These calculated values have been blurred a little, so none is exact

With approximate HSE06, we obtain for Se on the Si sublattice in the first coordination shell of the Si_i defect in silicon (remark: Se_Si–Si_i(0) has rearranged away from the named sites) a E_B (neutral) of 3.15 eV.

With approximate HSE06, we obtain for a complex of one B atom in place of a host C atom and the Be_C substitutional defect at nearest-neighbour separation in diamond an energy lowering upon pairing, B_C(-1) + Be_C(0) → B_C–Be_C(-1) of 1.1 eV.

Calculations on the Ge_Al-Hf_Al pair in wurtzite AlN with approximate HSE06 yield an association energy for Ge_Al(+1) + Hf_Al(+1) → Ge_Al–Hf_Al(+2) of -0.27 eV.

Calculations on Sr replacing a Hf atom next to Sr on the Hf site in Hf0.5Zr0.5O2 in hafnia's polar orthorhombic form, with Hf and Zr in alternate (001) planes with approximate HSE06 (remark: the host may rearrange around Sr_Hf–Sr_Hf(+1); a lower state of Sr_Hf–Sr_Hf(+1) may be missing; the host may rearrange around Sr_Hf(+1)) yield a fixed-charge binding energy (q = +1) of 0.15 eV.

With approximate HSE06, we obtain for a complex of the N_i defect and a single Ti atom replacing Si at nearest-neighbour separation in 4H-SiC (remark: Ti_Si–N_i can rearrange into a lower defect; N_i can rearrange into a lower defect) a binding energy for Ti_Si(0) + N_i(+2) → Ti_Si–N_i(+2) of 0.6 eV.

With approximate HSE06, we obtain for zinc at a gallium site next to the antimony vacancy in zinc-blende GaSb (F-43m) (remark: v_Sb can rearrange into a lower defect) a binding energy (positive if they attract) (Zn_Ga(-1) + v_Sb(+1) + 2 h⁺ → Zn_Ga–v_Sb(+2)) of 0.52 eV.

With approximate HSE06, we obtain for the S_P-V_Ga pair in zinc-blende GaP (remark: v_Ga can rearrange into a lower defect) a binding energy (positive if they attract) (S_P(+1) + v_Ga(-3) → S_P–v_Ga(-2)) of 1.78 eV.

With approximate HSE06, we obtain for a complex of Hf substituting for Si and Mg occupying one Si site at nearest-neighbour separation in beta-Si3N4 (P63/m) a fixed-charge binding energy (q = 0) of 0.41 eV.

With approximate HSE06, we obtain for the Al_Si-B_Si pair in sinoite (Si2N2O) a binding energy associated with Al_Si(0) + B_Si(+1) → Al_Si–B_Si(+1) of 0.27 eV.

With approximate HSE06, we obtain for a complex of magnesium in place of one indium atom and phosphorus substituting for indium in zinc-blende InP (F-43m) a binding energy of the 0 complex of 0.45 eV.

With approximate HSE06, we obtain for one O atom in an interstitial position adjacent to the Si vacancy in SiGe, ordered as zinc blende (the real alloy is random) (remark: v_Si–O_i(0) can rearrange into a lower defect) a binding energy, neutral complex from neutral partners of 0.96 eV.

With approximate HSE06, we obtain for an empty Ca lattice site immediately neighbouring La on the Ca sublattice in CaF2 (Fm-3m) a binding energy with the Fermi level at mid-gap of 1.21 eV.

With approximate HSE06, we obtain for a complex of a Cd_Ga substitution and P replacing a N atom in wurtzite GaN (remark: Cd_Ga–P_N can rearrange into a lower defect) a charge-neutral pair binding energy of 0.37 eV.

Calculations on the C_O-Zr_Al complex in alpha-Al2O3 (R-3c) with approximate HSE06 yield a binding energy of the complex formed via C_O(+2) + Zr_Al(+1) → C_O–Zr_Al(+3) of -0.59 eV.

Calculations on Cl on O's site next to Ti on Ga's site in monoclinic Ga2O3 with approximate HSE06 yield a complex binding energy, Cl_O(+1) + Ti_Ga(+1) → Cl_O–Ti_Ga(+2) of -1.09 eV.

With approximate HSE06, we obtain for tin replacing a silicon atom paired with a missing oxygen atom in α-quartz SiO2 (P3221) a neutral binding energy of 1.35 eV.

Calculations on the first-neighbour pair formed by a single H interstitial and F occupying one O site in wurtzite BeO with approximate HSE06 yield a reaction energy gain for F_O(+1) + H_i(-1) → F_O–H_i(0) of 1.66 eV.

Calculations on a complex of a Sn_In substitution and a F interstitial in bixbyite In2O3 with approximate HSE06 (remark: F_i can rearrange into a lower defect) yield a fixed-charge binding energy for Sn_In(+1) + F_i(-1) → Sn_In–F_i(0) of 1 eV.

With approximate HSE06, we obtain for one Ca atom in place of a host Zr atom adjacent to La on the Zr sublattice in monoclinic ZrO2 (remark: the host may rearrange around Ca_Zr–La_Zr(-1); the host may rearrange around Ca_Zr(0)) an energy gain upon Ca_Zr(0) + La_Zr(-1) → Ca_Zr–La_Zr(-1) of 0.78 eV.

Calculations on Mg on Ti's site next to Mg on Ti's site in tetragonal SrTiO3 with approximate HSE06 (remark: sensitive to the host's soft mode; the perfect host can distort, which the reference lacks) yield a fixed-charge binding energy (q = -4) of -0.71 eV.

With approximate HSE06, we obtain for the Sc_Mg-H_i complex in rock-salt MgO a binding energy at E_F = the conduction band's bottom of 0.91 eV.

With approximate HSE06, we obtain for N at a site normally held by O immediately neighbouring an interstitial H atom in litharge-type SnO an equilibrium binding energy at the valence band's top of 0.96 eV.

With approximate HSE06, we obtain for F on O's site next to Mg on Zn's site in InGaZnO4 (P2/m) (an ordered alloy) a binding energy (positive if they attract) (Fermi level at mid-gap) of -0.24 eV.

With approximate HSE06, we obtain for the N_O-Si_Hf complex in polar orthorhombic HfO2 (remark: N_O–Si_Hf(+4) has rearranged away from the named sites) a complex binding energy for total charge +4 of 2.84 eV.

With approximate HSE06, we obtain for Mg on Ga's site next to a vacancy of Ga in zinc-blende GaAs (remark: Mg_Ga–v_Ga can rearrange into a lower defect; v_Ga can rearrange into a lower defect) a pair binding energy for a Fermi level at the conduction band's bottom of -0.62 eV.

With approximate HSE06, we obtain for the Si_B-V_B complex in zinc-blende BAs a charge-conserving binding energy for Si_B(+1) + v_B(-1) → Si_B–v_B(0) of 1.38 eV.

With approximate HSE06, we obtain for substitutional bismuth on the germanium sublattice next to an oxygen interstitial in diamond-cubic Ge (Fd-3m) a binding energy evaluated at the valence band's top of 0 eV.

Calculations on a nearest-neighbor pair of the O vacancy and a Ga_Ti substitution in rutile TiO2 (P42/mnm) with approximate HSE06 (remark: sensitive to the host's soft mode) yield a neutral binding energy of 2.91 eV.

With approximate HSE06, we obtain for the In_Zn-S_O pair in wurtzite ZnO a pair binding energy (In_Zn(+1) + S_O(0) → In_Zn–S_O(+1)) of 0.27 eV.

Calculations on one Cl atom in place of a host S atom as a nearest neighbour of N occupying one S site in 2H-WS2 (P63/mmc) with approximate HSE06 yield a binding energy at E_F = the conduction band's bottom of 0.17 eV.

With approximate HSE06, we obtain for Zr in place of one Sc atom next to an extra, interstitial H atom in cubic Sc2O3 a binding energy (positive if they attract) (Fermi level at the conduction band's bottom) of -0.18 eV.

With approximate HSE06, we obtain for the nearest-neighbour pair of Ge on the La sublattice and the O_i defect in hexagonal La2O3 (P-3m1) an energy lowering upon pairing, Ge_La(+1) + O_i(0) → Ge_La–O_i(+1) of -0.07 eV.